Surrogate-model predictions

β-Ga2O3, N on O's site next to interstitial O by ML-estimated HSE06 -> binding energy associated with N_O(-1) + O_i(-2) → N_O–O_i(-3) -0.59 eV
zinc-blende GaP, nearest-neighbor pair of a H_i interstitial and F replacing a P atom by surrogate HSE06 -> binding energy for F_P(+2) + H_i(+1) → F_P–H_i(+3) 0.03 eV
cubic In2O3, one Mo atom in place of a host In atom next to a single Y atom replacing In by surrogate HSE06 -> binding energy (positive if they attract) (Mo_In(+2) + Y_In(0) → Mo_In–Y_In(+2)) 0.1 eV
β-Si3N4, Be on the Si site paired with a La atom occupying a Si site by estimated HSE06 -> stabilization energy of the pair in Be_Si(-2) + La_Si(-1) → Be_Si–La_Si(-3) -0.85 eV
4H-SiC (space group P63mc), interstitial K atom as a nearest neighbour of a single Na interstitial by ML-estimated HSE06 -> fixed-charge binding energy for K_i(+1) + Na_i(+1) + 2 e⁻ → K_i–Na_i(0) 0.01 eV
silicon-I, pair made of the vanadium interstitial and palladium at a substitutional site by ML-HSE06 -> binding energy (positive if they attract) (Pd_Si(0) + vanadium_i(+1) → Pd_Si–vanadium_i(+1)) 1.26 eV
litharge-type SnO, nearest-neighbor pair of Si in place of one O atom and Al on the Sn site by ML-estimated HSE06 -> binding energy, neutral complex from neutral partners 0.88 eV
corundum (Al2O3), first-neighbour pair formed by one Ta atom in place of a host Al atom and a single Y atom replacing Al by surrogate HSE06 -> binding energy (positive if they attract) (Ta_Al(-1) + Y_Al(0) → Ta_Al–Y_Al(-1)) 0.69 eV
Hf0.5Zr0.5O2 in hafnia's polar orthorhombic form, with Hf and Zr in alternate (001) planes, first-neighbour pair formed by a vacancy on the Hf sublattice and one Be atom in place of a host Zr atom by estimated HSE06 -> binding energy of the complex formed via Be_Zr(-2) + v_Hf(-1) → Be_Zr–v_Hf(-3) 0.63 eV
zinc-blende InP (space group F-43m), B_In substitutional defect as a nearest neighbour of an empty In lattice site by estimated HSE06 -> binding energy (positive if they attract) (B_In(0) + v_In(-2) → B_In–v_In(-2)) 0.15 eV
tungstenite (WS2) (space group P63/mmc), Li replacing a W atom next to Te replacing a S atom by estimated HSE06 -> complex binding energy, Li_W(-1) + Te_S(0) → Li_W–Te_S(-1) 0.9 eV
monoclinic HfO2 (space group P21/c), nearest-neighbor pair of a missing Hf atom and a Hf vacancy by ML-estimated HSE06 -> binding energy associated with v_Hf(0) + v_Hf(0) → v_Hf–v_Hf(0) 1.13 eV
2H-WSe2 (space group P63/mmc), In replacing a W atom next to In on the W site by ML-estimated HSE06 -> neutral-state association energy 0.44 eV
wurtzite AlN (space group P63mc), Sn on Al's site next to interstitial Ni by estimated HSE06 -> binding energy at E_F = mid-gap 0.28 eV
InGaZnO4 (space group P2/m), one Sc atom in place of a host Ga atom paired with the Nb_In substitutional defect at nearest-neighbour distance, an ordered alloy by ML-HSE06 -> binding energy of the +2 complex 0.14 eV
monoclinic ZrO2 (space group P21/c), Nb atom occupying a Zr site paired with Nb replacing a Zr atom by surrogate HSE06 -> defect-pair binding energy for Nb_Zr(-1) + Nb_Zr(0) → Nb_Zr–Nb_Zr(-1) 0.15 eV